- YHf2N [P63/mmc]: ML-r2SCAN meta-GGA room-temperature resistivity 52 micro-ohm cm
- Ti$_7$CdC$_6$H$_2$ [R3m]: ML-DFT (PBEsol) room-temperature resistivity 26.9 micro-ohm cm
- Nb$_2$K$_2$Ge [C222$_1$]: ML-r2SCAN meta-GGA room-temperature resistivity 59 micro-ohm cm
- Ni2Al3 [P-3m1]: ML-r2SCAN meta-GGA room-temperature resistivity 5.1 micro-ohm cm
- Co$_3$YPr$_3$SiGe$_2$ [P$\bar{6}$m2]: ML-r2SCAN meta-GGA room-temperature resistivity 115 micro-ohm cm
- CoZrGe [Pnma]: ML-DFT (PBEsol) room-temperature resistivity 85 micro-ohm cm
- NiGa$_2$YB$_6$ [Amm2]: ML-r2SCAN meta-GGA room-temperature resistivity 21.7 micro-ohm cm
- CoB$_3$ [C2/m]: ML-r2SCAN meta-GGA room-temperature resistivity 28.7 micro-ohm cm
- ZnAg$_2$Nb [Fm$\bar{3}$m]: ML-r2SCAN meta-GGA room-temperature resistivity 18.4 micro-ohm cm
- La10Tm15As9P6 [P4/nmm]: ML-r2SCAN meta-GGA room-temperature resistivity 54 micro-ohm cm
- In$_2$Bi$_2$S$_5$ [P$\bar{3}$m1]: ML-r2SCAN meta-GGA room-temperature resistivity 114 micro-ohm cm
- AlY$_4$C$_2$ [Cmcm]: ML-r2SCAN meta-GGA room-temperature resistivity 106 micro-ohm cm